According to ML-r²SCAN+rVV10, Ag2SrSiO4 in I222 has a predicted band-gap energy of 0.78 eV.